Predictions of a model fitted to DFT for materials that may not exist (not first-principles results)

## Ti2InAu (space group R-3m)
ML-r2SCAN results
predicted least direct gap slope with log volume: 0.2 eV

## Sr3NiSnO6 (space group C2/c)
ML-r²SCAN+U results
predicted least direct gap slope with log volume: -4.0 eV